Throughout this document, values are a machine-learned model's estimates of what the named functional would produce, not calculations or measurements. Some random noise has been added.

When interstitial Na in the interfacial region of Lu/SiGe(001) (remark: an idealized interface) is treated with estimated r2SCAN, the segregation energy (final minus initial energy as the dopant leaves the semiconductor interior for the best interface site) is about -0.8 eV.
The value we adopt for the estimated HSE06 neutral-pair binding energy (positive when the pair is more stable than its separate neutral parts) of one Hf atom in place of a host Ge atom and a single Zn interstitial in adjacent positions in the germanium lattice is about 1.07 eV.
The estimated r2SCAN result for the segregation energy (final minus initial energy as the dopant leaves the semiconductor interior for the best interface site) of one Na atom in an interstitial position at the interface between NbCr2 and Si(111) (remark: an idealized interface) is -1.87 eV.
The estimated r2SCAN+rVV10 value of the work of separation after relaxation for Co2Si-type Ni2Si(210) covered first with 1.00 ML of O and then with Ag(111) (remark: this method has passed no lab check, and failed one on pairs that react) is 1.0 J/m².
What does estimated HSE06 give for the defect-defect binding energy of θ-Al2O3 with C occupying one O site sitting right next to substitutional N on the O site (remark: all defects neutral)? 1.1 eV.
We consider an interstitial O atom where Nb2Se meets Si(001) (remark: an idealized interface), for which the estimated r2SCAN dopant segregation energy (best interface site relative to the semiconductor interior, negative if the interface is preferred) is about -1.4 eV.
For reference, the estimated HSE06 trapping energy (energy released when the neutral cluster binds one more neutral interstitial) for a single Ni interstitial held at a monovacancy with one P substituted in its first shell in germanium is 3.68 eV.
System: a pair of adjacent defects in monolayer WS2 comprising an adsorbed Au atom and a single In atom replacing W; functional: estimated HSE06; pair stabilization energy (energy saved by combining two neutral defects into a neutral complex): about 1.2 eV.
With estimated HSE06, the defect-pair binding energy (all species neutral, positive for attraction) for an extra Li atom between lattice sites and the V_O defect in adjacent positions in the Si2N2O (Cmc21) lattice is 2.4 eV.
The binding energy (separated minus paired, all defects neutral) that estimated HSE06 assigns to a pair of adjacent defects in 3C-SiC comprising Ag at a site normally held by Si and one Li atom in place of a host Si atom is 0.4 eV.
The estimated HSE06 number for the total vacancy-dopant binding energy of the dopant-decorated vacancy Sn4V in Si (Fd-3m) (remark: all defects neutral) is 3.1 eV.
In the case of Al at a site normally held by Si at the interface of Si(111) with an overlayer of WC (remark: an idealized interface), the interface segregation energy from estimated r2SCAN is -2.0 eV.
The estimated r2SCAN number for the interfacial dopant segregation energy of an interstitial Au atom at the junction of amorphous Al0.8Y0.2O1.5 and Ge(001) (remark: an idealized interface; a learned potential made the glass) is -0.54 eV.
Turning to a single B interstitial in the first coordination shell of a single Si atom replacing Te in zinc-blende ZnTe (remark: all defects neutral), the estimated HSE06 pair binding energy amounts to about 2.9 eV.
